ML-r2SCAN gives a neutral N vacancy in Zr3TiN4 (Pm-3m) (N-rich) a formation energy of 3.25 eV. ML-r²SCAN+rVV10 gives a neutral oxygen monovacancy in Na2N2O3·H2O (Pbcm, #57) (O-rich) a formation energy of 2.11 eV. ML-r2SCAN gives a neutral nickel monovacancy in Fe3Ni3Ag2 (Pmmm, #47) (Ni-rich) a formation energy of 1.35 eV. ML-r²SCAN+rVV10 predicts that a neutral copper monovacancy in BaCu2As2 (I4/mmm, #139) (Cu-rich) has a formation energy of 0.35 eV.